Approximate values from a learned model.

ML-r2SCAN+U run on CuMnPt₂O₆ in Cmmm, orthorhombic (remark: without LO-TO splitting) finished: highest Γ-point phonon frequency = 699 cm^-1
ML-r2SCAN+U run on Pt2NiMg3O8 in R-3m (remark: without LO-TO splitting) finished: highest Γ-point phonon frequency = 670 cm^-1
ML-r2SCAN+rVV10 run on Ge6Sb3As in Pm (remark: without LO-TO splitting) finished: highest Γ-point phonon frequency = 276 cm^-1
ML-r²SCAN run on DySnSbO₆ in P312, trigonal (remark: without LO-TO splitting) finished: highest Γ-point phonon frequency = 693 cm^-1